Surrogate-model predictions for materials that may not exist (not simulated directly)

Calculations on InSr₂GeN in P2₁/m, #11 with ML-DFT-HSE06 yield a predicted bandgap of 0.4 eV. With an ML model of a dielectric-dependent hybrid+SOC, we obtain for β-AlGaO3/β-In0.25Ga1.75O3 on β-Al1.25In0.5Ga0.25O3(001) (remark: this method failed a lab check) a ΔE_c (β-In₀.₂₅Ga₁.₇₅O₃ relative to β-AlGaO₃) of -1.0 eV.